Surrogate-model predictions

{"formula": "Si", "case": "H_i-Ni_i complex", "xc": "ML-predicted HSE06", "binding energy Eb (> 0 is attractive) for (H_i–Ni_i)[−] formed from H_i[−] + Ni_i[0] [eV]": 0.6}
{"formula": "3C-CSi", "sg": "F-43m", "case": "Sb_Si-Mn_i complex", "xc": "ML-HSE06", "remark": "shallow levels aren't counted", "trap level Et − Ev (2+/+) [eV]": 1.22}
{"formula": "monoclinic HfO4Zr", "sg": "Pc", "case": "Fe_Zr-In_Zr complex, ordered alloy phase", "xc": "estimated HSE06", "binding energy Eb (> 0 is attractive) for (Fe_Zr–In_Zr)[0] formed from Fe_Zr[+] + In_Zr[−] [eV]": 0.29}
{"formula": "HfSiO4", "sg": "I41/amd", "case": "Ga on Si's site next to N on O's site", "xc": "ML-estimated HSE06", "binding energy Eb (> 0 is attractive) for (Ga_Si–N_O)[+] formed from Ga_Si[−] + N_O[2+] [eV]": 1.72}